ML-r²SCAN gives the (110) facet of Ca1 Na2 S4 U1 (#119) (from the bulk band edges) a VBM depth below vacuum of 4.15 eV.
ML-HSE predicts that the (10-11) facet of F6 Ni1 Ti1 (#148) (from the bulk band edges) has a VBM depth below vacuum of 10.54 eV.
ML-HSE gives the (111) surface of Al2SnTeO8 (Cmmm) (from the bulk band edges) a VBM depth below vacuum of 8.26 eV.
ML-HSE predicts that the (011) surface of RbBS2 (P21) (from the bulk band edges) has a VBM depth below vacuum of 5.84 eV.